The following values are all machine-learning estimates of the named functional's results, rather than calculations or measurements. Some random noise has been added.

ML-HSE06 hybrid DFT predicts the interstitial binding energy (relative to the existing neutral cluster and a distant neutral interstitial, positive if bound) for diamond cubic silicon containing one Li atom in an interstitial position attached to a monovacancy with one S substituted in its first shell to be about 2.2 eV.
Note on the hafnium nitride (rock salt)/silicon(111) heterointerface hosting an extra Cr atom between lattice sites (remark: an idealized interface): segregation energy per atom (most stable interface position minus a position inside the semiconductor) with ML-r2SCAN meta-GGA is -0.3 eV.
For vanadium at an interstitial site trapped by a complex of one vacancy and three In on adjoining lattice sites in Si (silicon), the interstitial detachment energy (cost of moving the added interstitial far from the cluster, all species neutral) expected from ML-HSE06 hybrid DFT is about 1.7 eV.
We consider an In–W defect pair (InC–WC) in cubic diamond (C), for which the ML-HSE06 hybrid DFT complex binding energy (isolated defects minus complex) for neutral defects is about 1.3 eV.
The predicted Eb for neutral defects (energy released on pairing) for the complex formed by the Mo interstitial and Bi substituting for Ce in fluorite ceria, using ML-HSE06 hybrid DFT, is 1.2 eV.
For the relaxed separation work of germanium dioxide (101) (rutile structure) covered first with H at 14.1 atoms per nm² and then with silver(111) (remark: this method failed a lab check: a work of adhesion's change between two substrates), ML-r2SCAN+rVV10 yields 0.92 J/m2.
ML-r2SCAN meta-GGA | copper(111) on aluminum fluoride (01-12) (rhombohedral trifluoride type) with 12.5 atoms/nm² of Cl between them (remark: not checked against measurements) | relaxed separation work | 0.2 J/m2
The table lists the ML-HSE06 hybrid DFT full dissociation energy (cost of separating the cluster into a vacancy and individual dopants, all neutral) for a vacancy decorated with four S on adjacent substitutional sites in Si-I as 11.0 eV.
For the best-site segregation energy (interface minus semiconductor interior) for Al at an interstitial site in the interfacial region of PdGa5/silicon(100) (remark: an idealized interface), the ML-r2SCAN meta-GGA value is -2.5 eV.
The ML-r2SCAN meta-GGA data give the interface segregation energy (referenced to the dopant inside the semiconductor, negative if the best interface site attracts it) for the Li interstitial at the interface of silicon(111) with an overlayer of Hf5Ge3 (remark: an idealized interface) as -0.98 eV.
Going by ML-r2SCAN meta-GGA, the segregation energy (negative when the best interface site is more stable than a site inside the semiconductor) for an interstitial Pt atom at the interface that SiGe(110) forms with lanthanum disilicide (remark: an idealized interface) should be -2.97 eV.
The binding energy (positive if they attract) (between neutral defects) for a vacancy–Sn defect pair (VTe–SnZn) in zinc telluride (ZnTe), according to ML-HSE06 hybrid DFT, is 1.99 eV.
Entry for the Mo_i-Sc_i associate in zinc blende ZnTe: ML-HSE06 hybrid DFT binding energy E_b (neutral defects, isolated defects minus complex) = about 0.68 eV.
For hafnium digermanide on silicon(110) with a substitutional Be atom at the interface (remark: an idealized interface), ML-r2SCAN meta-GGA gives the bulk-to-interface transfer energy (dopant energy at the best interface site minus that in the semiconductor) as about -1.77 eV.
The predicted total vacancy-dopant binding energy for a single TeSn3V defect in diamond-cubic Ge (Fd-3m) (remark: all defects neutral), using ML-HSE06 hybrid DFT, is 3.8 eV.
The short answer is that the ML-r2SCAN meta-GGA work of separation (relaxed, with the impurity staying on whichever surface gives the lower energy) for the silver(111)/molybdenum monoboride (110) (α-MoB type) stack with 2.7 atoms/nm² of Ti between the layers (remark: not checked against measurements) is 1.63 J/m2.
The ML-HSE06 hybrid DFT functional places the neutral-interstitial binding energy for diamond cubic Si (Fd-3m) containing Cl at an interstitial site attached to a vacancy decorated with four Te on adjacent substitutional sites at about 0.2 eV.
